These notes report only estimates from a machine-learned model of what the named methods would give, not calculations or measurements. Some random noise has been added.

For a system consisting of the Au(001)/GeO2(100) (rutile structure) interface after the addition of 7.9e14 Al atoms per square centimetre (remark: this method failed a lab check: a work of adhesion's change between two substrates), the surrogate r²SCAN+rVV10 work of separation after relaxation is 2.18 J/m^2.
For the interstitial binding energy (relative to the existing neutral cluster and a distant neutral interstitial, positive if bound) for the N interstitial trapped by a monovacancy with three Zn substituted in its first shell in germanium, the surrogate hybrid DFT (HSE06) value is 4.0 eV.
What does surrogate DFT (r2SCAN) give for the segregation energy (dopant energy at the best interface site minus that inside the semiconductor) of the La2Ni3 (relaxed from COD 1540869)/Si(001) interface with one Co atom in an interstitial position (remark: an idealized interface)? about -2.4 eV.
Within the surrogate DFT (r2SCAN) approximation, the dopant segregation energy for Ga substituting for Ge located at the Ge(001)/Lu3Si5 boundary (remark: an idealized interface) takes the value -0.8 eV.
In this work, the binding energy of the complex (neutral defects, isolated defects minus complex) for a defect pair of an interstitial O atom and an interstitial Cr atom in zinc-blende cadmium(II) telluride (F4̄3m, No. 216) at the surrogate hybrid DFT (HSE06) level is about 3.61 eV.
Surrogate hybrid DFT (HSE06) predicts the binding energy Eb (energy released on pairing) for neutral defects for germanium-site zirconium adjacent to germanium-site boron (ZrGe–BGe) in zinc-blende Si0.5Ge0.5 (F-43m, an ordered alloy) to be 0.4 eV.
For B on Ge's site next to interstitial Cu in alpha-quartz GeO2 (P3121), the surrogate hybrid DFT (HSE06) pair binding energy (positive means attraction) for neutral defects is 4.9 eV.
Result for Pb(111) in contact with TaN(10-10) (tungsten carbide structure) across an interface containing 8.3e14 atoms/cm² of Mg (remark: not checked against measurements), surrogate DFT (r2SCAN) level, relaxed work of separation: 1.0 J/m^2.
Surrogate DFT (r2SCAN) predicts the segregation energy (best interface site versus semiconductor bulk, negative values favour pile-up) for the RhGa/Si(111) heterointerface hosting an interstitial Li atom (remark: an idealized interface) to be -1.1 eV.
Based on surrogate r²SCAN+rVV10, the work of adhesion (energy per area to part the interface into relaxed surfaces, leaving the impurity where the energy is lower) for Ag(111) bonded to Al2O3(0001) (corundum structure) with 8.0 C atoms per square nanometre in between (remark: this method failed a lab check: a work of adhesion's change between two substrates) is estimated at 1.3 J/m^2.
Estimated segregation energy (final minus initial energy as the dopant leaves the semiconductor interior for the best interface site) for the RhSi/Si(110) heterointerface hosting the Nb interstitial (remark: an idealized interface) (surrogate DFT (r2SCAN)): -2.0 eV.
Next is a single P4V defect in germanium (remark: all defects neutral), where surrogate hybrid DFT (HSE06) puts the cumulative binding energy at 5.62 eV.
